Estimates, from a fitted model

# ML-estimated elastic constant C11 [GPa]; ML-estimated shear modulus [GPa]; ML-estimated characteristic Debye temperature [K]; ML-estimated formation energy [eV/atom]; ML-estimated coefficient of thermal conductivity [W/mK]
Bi0.96As0.04, 67 12.8 122 0.01 8.4
Mn23B23Pt54, 267 67 251 -0.42 13.3
Cu4C, 220 52 342 0.29 28.6
Ti3Ge2, 271 87 470 -0.73 9.9
CaNaCl3, 47.1 12.5 270 -2.49 1.57
Li0.95Y0.05, 15.4 4.28 292 -0.01 51
Cu0.558Rb0.372S, 51 13.6 218 -0.62 0.94
Mg0.99Mn0.01O2H2, 159 36.9 576 -1.92 15.7
CsSeCl3, 15.5 5.6 132 -1.24 0.446
Zn3Cr2Si3O12, 297 85 628 -2.59 3.72
Co3Fe2Ba2F14, 121 26.7 332 -2.91 1.54
Ba3FeSb2Se9 (P63/mmc), 55 14.3 179 -1.12 0.57
CsSi2FeO6, 129 31.9 392 -2.66 3.13
S0.81Ge0.19, 33.4 8.9 207 -0.23 2.77
MnBr, 43.5 12.3 178 -0.84 2.43
CuSrSi (Fm-3m), 122 32.7 295 -0.38 24.0
CBr, 13.9 6.4 168 0.10 2.70
YbBO4, 271 55 438 -2.79 6.0
Ca0.8Mg0.2Cu1.86P2, 165 47.5 333 -0.61 19.6
Fe6MgSe3S4, 98 27.2 274 -0.62 1.96
Ba0.6Sr2.4CoSb2O9, 187 54 399 -2.40 1.88
Ta4K2O11, 262 67 379 -2.98 2.71
TmHO, 228 68 395 -2.54 4.60
BaCo0.6Ir1.4P2, 204 57 293 -0.90 15.1